ordered Mg₀.₂₅Cd₀.₇₅O (space group P4̄3m), Li_{Mg} by ML-r2SCAN with HSE06 band edges (remark: further charges may be stable) -> charge-state transition level (0/-) referenced to the VBM 0.64 eV
AgGaSe₂ (silver gallium selenide) (space group I4̄2d), Zn_{Ga} by ML-r2SCAN+rVV10 with HSE06 band edges (remark: further charges may be stable) -> charge-state transition level (0/-) referenced to the VBM 0.04 eV
Cd₂SnTiP₄ (space group I4̄), V_{P} by ML-DD-RSH-CAM (remark: further charges may be stable) -> charge-state transition level (0/-) referenced to the VBM 1.11 eV
CaAgSb (space group Pnma), Li_{Ca} by ML-hybrid DFT (HSE06) (remark: further charges may be stable) -> charge-state transition level (0/-) referenced to the VBM 0.01 eV
BiVO4 (space group I41/amd), Al on V's site by ML-r2SCAN with HSE06 band edges (remark: further charges may be stable) -> charge-state transition level (0/-) referenced to the VBM 0.55 eV
CdTbPSe (space group R3m), Bi_{P} by ML-r2SCAN+rVV10 with HSE06 band edges (remark: further charges may be stable; 4f levels left out) -> charge-state transition level (0/-) referenced to the VBM 1.32 eV
BaLaAuTeSe₂ (space group Cmcm), Rb_{Ba} by ML-hybrid DFT (HSE06) (remark: further charges may be stable) -> charge-state transition level (0/-) referenced to the VBM 0.00 eV
Al₂CS (space group P4̄m2), Be_{Al} by ML-hybrid DFT (HSE06) (remark: further charges may be stable) -> charge-state transition level (0/-) referenced to the VBM 0.71 eV